Surrogate-model predictions

With ML-r2SCAN with HSE06 band edges, we obtain for an aluminum dopant on a tin site in Cu₆Be₃Sn₃Se₄S₈ (space group #8) (remark: further charges may be stable) a (+/0) CTL above the VBM of 0.01 eV.
With ML-r2SCAN with HSE06 band edges, we obtain for interstitial molybdenum in ZnMoN₂ (space group #194) (remark: further charges may be stable) a (+/0) CTL above the VBM of 0.67 eV.